Calculated results with some random noise added

{"formula": "wurtzite GaN", "sg": "P63mc", "case": "Mg on Ga's site next to a vacancy of Ga", "xc": "approximate DFT-HSE06", "remark": "Mg_Ga–v_Ga can rearrange into a lower defect", "binding energy of the complex ((Mg_Ga–V_Ga)[-] from Mg_Ga[-] + V_Ga[0], isolated defects minus complex) [eV]": 0.08}
{"formula": "beta-Si3N4", "sg": "P63/m", "case": "Hf on Si's site next to Mg on Si's site", "xc": "approximate DFT-HSE06", "binding energy of the complex ((Hf_Si–Mg_Si)[0] from Hf_Si[0] + Mg_Si[0], isolated defects minus complex) [eV]": 0.67}
{"formula": "cubic scandium oxide", "case": "O-site F next to an O monovacancy", "xc": "approximate DFT-HSE06", "binding energy of the complex ((F_O–V_O)[2+] from F_O[+] + V_O[+], isolated defects minus complex) [eV]": -0.88}
{"formula": "orthorhombic HfO2 (hafnium oxide)", "sg": "Pca2_1", "case": "O-site N next to a H interstitial", "xc": "approximate DFT-HSE06", "binding energy of the complex ((N_O–H_i)[2+] from N_O[+] + H_i[+], isolated defects minus complex) [eV]": 0.21}
{"formula": "bixbyite indium oxide", "sg": "Ia-3", "case": "O-site N next to In-site Si", "xc": "approximate DFT-HSE06", "binding energy of the complex ((N_O–Si_In)[4+] from N_O[3+] + Si_In[+], isolated defects minus complex) [eV]": 1.16}
{"formula": "corundum (alumina)", "case": "Al-site C next to Al-site Ga", "xc": "approximate DFT-HSE06", "binding energy of the complex ((C_Al–Ga_Al)[2+] from C_Al[2+] + Ga_Al[0], isolated defects minus complex) [eV]": 0.12}
{"formula": "4H-SiC", "sg": "P63mc", "case": "Ga on Si's site next to vanadium (V, which isn't a vacancy) on Si's site", "xc": "approximate DFT-HSE06", "binding energy of the complex ((Ga_Si–vanadium_Si)[0] from Ga_Si[-] + vanadium_Si[+], isolated defects minus complex) [eV]": 0.33}
{"formula": "monoclinic zirconia", "sg": "P2_1/c", "case": "O-site N next to a H interstitial", "xc": "approximate DFT-HSE06", "binding energy of the complex ((N_O–H_i)[2+] from N_O[+] + H_i[+], isolated defects minus complex) [eV]": 0.68}
{"formula": "2H-MoS2", "sg": "P63/mmc", "case": "Cl on S's site next to Ta on Mo's site", "xc": "approximate DFT-HSE06", "binding energy of the complex (Fermi level at the valence band maximum, isolated defects minus complex) [eV]": 0.99}
{"formula": "ZnO (zinc oxide)", "case": "Zn-site Li next to Zn-site Sn", "xc": "approximate DFT-HSE06", "remark": "Li_Zn probably holds its hole too weakly here", "binding energy of the complex (Fermi level in the middle of the gap, isolated defects minus complex) [eV]": 0.88}
{"formula": "Ge (germanium)", "case": "substitutional In impurity next to a substitutional In impurity", "xc": "approximate DFT-HSE06", "binding energy of the complex ((In_Ge–In_Ge)[0] from In_Ge[-] + In_Ge[-] + 2 h⁺, isolated defects minus complex) [eV]": 0.34}
{"formula": "α-calcium fluoride", "case": "Ca-site La next to Ca-site La", "xc": "approximate DFT-HSE06", "remark": "the host may rearrange around La_Ca–La_Ca(-2); the host may rearrange around La_Ca(-1)", "binding energy of the complex ((La_Ca–La_Ca)[2-] from La_Ca[-] + La_Ca[-], isolated defects minus complex) [eV]": 0.25}
{"formula": "monoclinic HfZrO4 (HZO)", "sg": "Pc", "case": "Zr-site Al next to Hf-site Si, ordered arrangement of the alloy atoms", "xc": "approximate DFT-HSE06", "binding energy of the complex ((Al_Zr–Si_Hf)[-] from Al_Zr[-] + Si_Hf[0], isolated defects minus complex) [eV]": 0.47}
{"formula": "Si (silicon)", "case": "substitutional In impurity next to a substitutional In impurity", "xc": "approximate DFT-HSE06", "binding energy of the complex (neutral defects, isolated defects minus complex) [eV]": 1.22}
{"formula": "cubic diamond (carbon)", "case": "substitutional B impurity next to a substitutional S impurity", "xc": "approximate DFT-HSE06", "binding energy of the complex ((B_C–S_C)[0] from B_C[-] + S_C[+], isolated defects minus complex) [eV]": 1.86}
{"formula": "zinc-blende GaP", "sg": "F-43m", "case": "Te on P's site next to interstitial H", "xc": "approximate DFT-HSE06", "binding energy of the complex ((Te_P–H_i)[0] from Te_P[+] + H_i[-], isolated defects minus complex) [eV]": 0.34}